Machine-learning estimates, not calculations

ML-predicted r2SCAN+rVV10 predicts that a SrS(100) [Fm-3m]/BaBr2(100) [Pnma] stack has an ideal work of separation (W_sep) of 0.3 J/m².
ML-predicted r2SCAN+rVV10 predicts that a Co(110) [Fm-3m]/TlF(001) [Pbcm] stack (remark: this method failed a lab check: work of separation) has an ideal work of separation (W_sep) of 1 J/m².
ML-predicted r2SCAN+rVV10 gives a ScPtSb(110) [F-43m]/CuAlS2(110) [I-42d] stack an ideal work of separation (W_sep) of 1 J/m².
ML-predicted r2SCAN+rVV10 predicts that I-42d AgInSe2(110) on Fm-3m PbS(100) has an ideal work of separation (W_sep) of 0.5 J/m².
ML-predicted r2SCAN+rVV10 predicts that Ce(111)/SnO2(101) (remark: this method failed a lab check: a work of adhesion's change between two substrates) has a separation work of 5.9 J/m².